Within ML-r2SCAN on a learned potential's paths, Na_i diffusion in Rb3Na9Bi4 (space group Pm-3m, cubic) (ion charge: 3, path: the easiest) is found to have a migration barrier of 0.19 eV.
S vacancy hopping in Cu3S2 (space group Cm, monoclinic) (path: the easiest) was studied in ML-r2SCAN on a learned potential's paths, where its migration barrier equals 0.82 eV.
Sr vacancy hopping in SrNi2P2 (space group I4/mmm, tetragonal) (path: the easiest) was studied in ML-r2SCAN on a learned potential's paths, where its migration barrier equals 1.99 eV.
Within ML-HSE06 on a learned potential's paths, Ba migration by the interstitial mechanism in Ba2Ta6O15(SiO3)2 (space group C2/m) (charge: 2, path: the easiest) is found to have a migration barrier of 3.88 eV.
Within ML-r2SCAN on a learned potential's paths, Si migration by the interstitial mechanism in Ti5Si3B (space group P63/mcm) (path: the easiest) is found to have a migration barrier of 0.77 eV.
Within ML-r2SCAN on a learned potential's paths, In vacancy hopping in Ta2Ti6In9Co2 (space group I4/mmm, tetragonal) (path: the easiest) is found to have a migration barrier of 0.63 eV.
Within ML-HSE06 on a learned potential's paths, Se vacancy hopping in MgSe (magnesium selenide) (space group Fm-3m, cubic) (ion charge: -2, path: the easiest) is found to have a migration barrier of 1.50 eV.
Within ML-HSE06 on a learned potential's paths, B migration by the vacancy mechanism in B2(CN2)3 (space group R-3c) (charge: 3, path: the easiest) is found to have a migration barrier of 1.65 eV.
O vacancy hopping in Bi2In3O8 (space group C2/m, monoclinic) (path: the easiest) was studied in ML-r2SCAN on a learned potential's paths, where its migration barrier equals 0.81 eV.
Within ML-r2SCAN+rVV10 on a learned potential's paths, Ag migration by the interstitial mechanism in AgHgGaSe3 (space group Cm) (charge: 1, path: the easiest) is found to have a migration barrier of 0.10 eV.
Within ML-r2SCAN+U on a learned potential's paths, Sc vacancy hopping in Ti2Sc2O7 (space group Fd-3m, cubic) (ion charge: 3, path: the easiest) is found to have a migration barrier of 1.74 eV.
Cd vacancy hopping in CdP2 (cadmium diphosphide) (space group P43212, tetragonal) (ion charge: 2, path: the easiest) was studied in ML-r2SCAN on a learned potential's paths, where its migration barrier equals 0.75 eV.